crystal  space group  method  remark  predicted Eg (direct) [eV]
orthorhombic arsenic oxytrifluoride (AsOF3)  No. 63  ML-DFT-HSE06  -  4.84
K5AgPb3Cl12  Pm  ML-HSEsol  -  4.11
monoclinic Bi2ScRb3S6  No. 12  ML-DFT-HSE06  -  2.88
Gd4Te3Br6  C2/c  ML-r²SCAN+rVV10  -  1.70
orthorhombic Mg4CsAs2P  No. 19  ML-DFT-r2SCAN  -  1.81
monoclinic Cu2Zn4Al2HfS10  No. 8  ML-DFT-HSE06  -  2.15
triclinic La3AsS5Br2  No. 1  ML-DFT-HSE06  -  3.20
ScF3  Pnma  ML-DFT-HSE06  -  9.06
tetragonal MnNi5Li2O8  No. 131  ML-DFT-HSE06  -  2.85
AlTiTaO6  P42nm  ML-DFT-r2SCAN  -  2.47
orthorhombic Sm2CdO4  No. 62  ML-DFT-HSE06  4f levels left out  3.76
orthorhombic TlNbK6As4  No. 62  ML-DFT-HSE06  -  1.76